Crystal; Symmetry; Method; ωp [eV]
La2IrPtC2; I-4m2; ML-r2SCAN; 4.33
BaMn2Pd3RuO11; I4/mmm; ML-r2SCAN+U; 1.76